Properties predicted by machine learning for possibly hypothetical materials.

Compound & Space group & Theory & E$_{form}$ [eV/atom] \\
\hline
RuNiU$_3$Li$_2$Cs$_2$O$_{14}$ & Fd$\bar{3}$ & ML-DFT-r2SCAN & -2.56 \\
IrCl6F2 & P21/c & ML-r2SCAN+rVV10 & -0.69 \\
Rb2TeSe4 & C2/m & ML-r2SCAN+rVV10 & -0.73 \\
orthorhombic Sc$_{15}$CdNi$_{8}$Ag$_{2}$Ir$_{4}$ & Cmcm, #63 & ML-DFT-r2SCAN & -0.61 \\